Machine-learning estimates, not calculations

ML-predicted r2SCAN+rVV10 run on I4/mcm KN3(112) on F-43m GaP(100) finished: ideal work of separation = 0.57 J m-2
ML-predicted r2SCAN+rVV10 run on Ga(010) bonded to zircon-structured YVO4(110) (remark: this method failed a lab check: a work of adhesion's change between two substrates) finished: ideal work of separation = 0.61 J m-2
ML-predicted r2SCAN+rVV10 run on Fd-3m LaRh2(111) on F-43m CdTe(100) (remark: this method failed a lab check: work of separation) finished: ideal work of separation = 1.97 J m-2
ML-predicted r2SCAN+rVV10 run on P-3m1 Co2AlSi2(0001) on Fm-3m Co2MnSi(111) finished: ideal work of separation = 5.48 J m-2
ML-predicted r2SCAN+rVV10 run on Ba2Bi2O5(10-1) with a Cu(111) overlayer (remark: this method failed a lab check: work of separation) finished: ideal work of separation = 0.76 J m-2
ML-predicted r2SCAN+rVV10 run on P4/nmm AgLaOS(001) on Pbca ZnSb(010) finished: ideal work of separation = 1.02 J m-2
ML-predicted r2SCAN+rVV10 run on Mg2Si(111) with a hexagonal C(0001) overlayer (remark: this method failed a lab check: work of separation) finished: ideal work of separation = 0.46 J m-2
ML-predicted r2SCAN+rVV10 run on YPd3(100) with a LuRh2(100) overlayer finished: ideal work of separation = 3.79 J m-2
ML-predicted r2SCAN+rVV10 run on IrGe(001) with a PaAs(100) overlayer finished: ideal work of separation = 2.24 J m-2
ML-predicted r2SCAN+rVV10 run on W2B(211) with a fcc Co(100) overlayer finished: ideal work of separation = 5.03 J m-2
ML-predicted r2SCAN+rVV10 run on KInTe2(211) with a Pt(100) overlayer (remark: this method failed a lab check: work of separation) finished: ideal work of separation = 1.97 J m-2
ML-predicted r2SCAN+rVV10 run on P-4m2 Si3Ge(110) [diamond structure (100)] on Fd-3m MgIn2S4(100) finished: ideal work of separation = 1.58 J m-2